# ML estimates for known or invented materials (not first-principles results)

formula & symmetry & theory & remark & result \\
\hline
amorphous Tb2Si2O7/SiGe & - & ML-r²SCAN with hybrid band edges & a learned potential made the glass; this method failed a lab check; 4f levels left out & conduction band offset (CBO, barrier for electrons) 2.71 eV \\
Ga2SnS(110) & I-42d, #122 & ML-r²SCAN & - & ionization energy 4.89 eV \\
Zn(0001) bonded to WSi2(001) (molybdenum disilicide type) & - & ML-r²SCAN+rVV10 & this method failed a lab check & work of separation (WoS) 1.85 J/m2 \\
Sr2Pd3AuAs4 & P-4m2, #115 & ML-r²SCAN & - & compression modulus 93 GPa \\